Machine-learning estimates, not calculations

Calculations on CuGaS2(101) [I-42d] with a BaSnF6(11-20) [R-3] overlayer with surrogate r2SCAN+rVV10 yield an interface separation energy of 0.3 J/m².

With surrogate r2SCAN+rVV10, we obtain for GaN(11-20) [P6_3mc] with a PrMg(110) [Pm-3m] overlayer (remark: this method failed a lab check: work of separation) an interface separation energy of 2.4 J/m².

With surrogate r2SCAN+rVV10, we obtain for Cu3VS4(100) [P-43m] with an YIr2(100) [Fd-3m] overlayer (remark: this method failed a lab check: work of separation) an interface separation energy of 2.3 J/m².

Calculations on IrGe(011) [Pnma] with a TbZn(100) [Pm-3m] overlayer with surrogate r2SCAN+rVV10 yield an interface separation energy of 3.6 J/m².

With surrogate r2SCAN+rVV10, we obtain for an Ag(001)/V-terminated VB2(0001) stack (remark: this method has passed no lab check, and failed one on pairs that react) a work of interfacial separation per unit area of 3.2 J/m².

Calculations on P63/mmc Re(10-10) on Pnma MoGe2(001) with surrogate r2SCAN+rVV10 yield an interface separation energy of 4.2 J/m².

Calculations on SiC2N4(111) [Pn-3m] with an YB12(111) [Fm-3m] overlayer with surrogate r2SCAN+rVV10 (remark: this method failed a lab check: work of separation) yield an interface separation energy of 1.1 J/m².

Calculations on MgPd(111) [Pm-3m] with a HoTl(111) [Pm-3m] overlayer with surrogate r2SCAN+rVV10 yield an interface separation energy of 2.6 J/m².

Calculations on a Ga(010)/Ta-terminated Ta2AlC(0001) stack with surrogate r2SCAN+rVV10 (remark: this method has passed no lab check, and failed one on pairs that react) yield a work of interfacial separation per unit area of 3.8 J/m².

With surrogate r2SCAN+rVV10, we obtain for BN(110) [F-43m] with a HfW2(111) [Fd-3m] overlayer (remark: this method failed a lab check: work of separation) an interface separation energy of 3.1 J/m².

With surrogate r2SCAN+rVV10, we obtain for I4/mcm Ta5Si3(110) on C2/m TaTe2(20-1) an interface separation energy of 1.9 J/m².

Calculations on SrAg5(10-10) [P6/mmm] with a W5Si3(101) [I4/mcm] overlayer with surrogate r2SCAN+rVV10 yield an interface separation energy of 2.3 J/m².

Calculations on ZnSe(100) [F-43m] with a TaS2(0001) [P6_3/mmc] overlayer with surrogate r2SCAN+rVV10 (remark: this method failed a lab check: work of separation) yield an interface separation energy of 0.4 J/m².

Calculations on B(01-12) [R-3m] with an In(110) [I4/mmm] overlayer with surrogate r2SCAN+rVV10 (remark: this method failed a lab check: work of separation) yield an interface separation energy of 2.2 J/m².

With surrogate r2SCAN+rVV10, we obtain for CdS(110) [F-43m] with a Co2MnAl(110) [Fm-3m] overlayer (remark: this method failed a lab check: work of separation) an interface separation energy of 1.6 J/m².

Calculations on CaSb2O6(11-20) [P-31m] with a V2C(010) [Pbcn] overlayer with surrogate r2SCAN+rVV10 (remark: this method failed a lab check: work of separation) yield an interface separation energy of 4.7 J/m².